# Approximate values from a learned model for materials that may not exist

| Crystal | Symmetry | Functional | Estimated Eg (with SOC) [eV] |
|---|---|---|---|
| Li₁₈Zr₉PN₁₇ | P3m1 | ML-HSE06 | 1.91 |
| ordered K₀.₇₅Na₀.₂₅Si | P2₁/c | ML-r²SCANh | 2.12 |
| Ca₃GeTe₄ | R-3m | ML-HSEsol | 1.90 |
| KPbCrCl6 | P-31c | ML-r²SCAN+U+rVV10 | 2.53 |
| lithium sodium bromide (Li₂NaBr₃) | Imm2 | ML-HSE06 | 5.62 |
| Ta₂VIr₂Ga₂As₄ | Pm | ML-r2SCAN | 0.00 |
| Y6Co5F | Immm | ML-r2SCAN | 0.00 |
| strontium hafnium selenide (Sr₂HfSe₄) | Pbam | ML-HSE06 | 1.74 |
| titanium bismuth phosphide (Ti₅BiP₄) | R-3m | ML-HSE06 | 0.00 |
| NaCa₂(MoO₃)₂(OH) | Pnma | ML-HSE06 | 2.18 |
| potassium lithium bismuth bromide (K₂LiBiBr₆) | P2₁/c | ML-r²SCAN+rVV10 | 2.70 |
| AlOF | P2₁/c | ML-HSE06 | 7.24 |
| sodium yttrium magnesium sulfide (NaYMg₂S₄) | P-1 | ML-HSE06 | 3.38 |
| Re₂CBi₂ | R-3m | ML-r²SCAN+rVV10 | 0.00 |
| magnesium palladium boride (Mg₂Pd₆B) | P-62m | ML-r2SCAN | 0.00 |
| HfNpZn₂AuCl₁₄ | C2/m | ML-r²SCAN+rVV10 | 0.86 |